Surrogate-model predictions

| compound | space group | case | theory | result |
|---|---|---|---|---|
| zircon-type hafnium(IV) silicate | - | C atom occupying a Si lattice site adjacent to Cu in an interstitial position | estimated HSE06 | binding energy of the complex ((C(Si)-Cu(i))[+3] from C(Si)[+1] + Cu(i)[+2], positive if bound) 0.87 eV |
| 4H-carborundum | - | Na atom occupying a C lattice site adjacent to Na in an interstitial position | ML-estimated HSE06 | binding energy of the complex ((Na(C)-Na(i))[+1] from Na(C)[0] + Na(i)[+1], positive if bound) 0.96 eV |
| tetragonal strontium titanium trioxide | - | Lu atom occupying a Ti lattice site adjacent to a Mg atom occupying a Ti lattice site | ML-predicted HSE06 | binding energy of the complex ((Lu(Ti)-Mg(Ti))[0] from Lu(Ti)[-1] + Mg(Ti)[0] + h⁺, positive if bound) 0.33 eV |
| wurtzite BeO | P63mc | P on O's site next to Ta on Be's site | ML-predicted HSE06 | binding energy of the complex (neutral defects, positive if bound) 5.74 eV |
| o-hafnium(IV) oxide | Pca21, No. 29 | Ag atom occupying a Hf lattice site adjacent to an Al atom occupying a Hf lattice site | estimated HSE06 | binding energy of the complex ((Ag(Hf)-Al(Hf))[-2] from Ag(Hf)[-1] + Al(Hf)[-1], positive if bound) 0.82 eV |
| alpha-quartz silicon(IV) oxide | - | K in an interstitial position adjacent to Li in an interstitial position | ML-HSE06 | binding energy of the complex (neutral defects, positive if bound) 3.83 eV |
| indium monophosphide (InP) | - | Ga atom occupying an In lattice site adjacent to a Sn atom occupying an In lattice site | ML-predicted HSE06 | binding energy of the complex (Fermi energy at the valence band edge, positive if bound) 0 eV |
| c-boron nitride | - | As atom occupying a N lattice site adjacent to a Ni atom occupying a B lattice site | ML-estimated HSE06 | binding energy of the complex ((As(N)-Ni(B))[0] from As(N)[0] + Ni(B)[0], positive if bound) 1.33 eV |
| elemental silicon (Si) | - | substitutional Te adjacent to Li in an interstitial position | ML-predicted HSE06 | binding energy of the complex ((Te(Si)-Li(i))[+2] from Te(Si)[+1] + Li(i)[+1], positive if bound) -0.24 eV |
| indium gallium zinc oxide (InGaZnO4) | P2/m, No. 10 | Fe atom occupying a Ga lattice site adjacent to a vacant Ga site, modeled as an ordered alloy | ML-estimated HSE06 | binding energy of the complex (neutral defects, positive if bound) 0.32 eV |
| zinc-blende CdTe | F-43m | Zn on Cd's site next to interstitial O | surrogate HSE06 | binding energy of the complex ((Zn(Cd)-O(i))[+1] from Zn(Cd)[0] + O(i)[+1], positive if bound) 0.1 eV |
| α-aluminum(III) oxide | - | C atom occupying an Al lattice site adjacent to N in an interstitial position | ML-HSE06 | binding energy of the complex ((C(Al)-N(i))[+2] from C(Al)[+1] + N(i)[+1], positive if bound) 1.89 eV |
| cuprite (red copper oxide) | - | La atom occupying a Cu lattice site adjacent to K in an interstitial position | surrogate HSE06 | binding energy of the complex ((La(Cu)-K(i))[+1] from La(Cu)[0] + K(i)[+1], positive if bound) 0.16 eV |
| rhombohedral LaAlO3 | R-3c | Fe on Al's site next to interstitial Na | estimated HSE06 | binding energy of the complex ((Fe(Al)-Na(i))[+3] from Fe(Al)[+2] + Na(i)[+1], positive if bound) -0.16 eV |
| C | Fd-3m | Cl on C's site next to interstitial Be | ML-estimated HSE06 | binding energy of the complex ((Cl(C)-Be(i))[-2] from Cl(C)[-2] + Be(i)[0], positive if bound) 3.46 eV |
| beta-gallium sesquioxide | C2/m, No. 12 | F atom occupying an O lattice site adjacent to Be in an interstitial position | ML-HSE06 | binding energy of the complex ((F(O)-Be(i))[+3] from F(O)[+1] + Be(i)[+2], positive if bound) -0.79 eV |